Q: What does ML-r2SCAN+rVV10 give for CaYb2Cr3Sb3 (space group R-3m)?
A: The heat of formation is -0.71 eV per atom.

Q: What does ML-r2SCAN give for CaMgTc4BiO10 (space group Amm2)?
A: The heat of formation is -1.89 eV per atom.